Machine-learning estimates, not calculations

Formula, Functional, Work of separation [J/m²]
hexagonal V2AlC(0001)/CsCl-type ErMg(100), ML-predicted r2SCAN+rVV10, 3.16
tetragonal Pt3Ge(101)/face-centered cubic Ag(100), ML-predicted r2SCAN+rVV10, 2.59